Neural-network predictions for materials that may not exist:

Compound; Space group; Method; ion-clamped dielectric constant
KTP-type AgTiO(PO4); -; ML-r2SCAN; 4.19
TbSc3O6; C2/c; ML-HSE06; 3.99
SrMnV2O7; P21/c; ML-HSE06; 3.80
CuAu31S16; R-3m; ML-r2SCAN and r2SCAN+rVV10; 7.49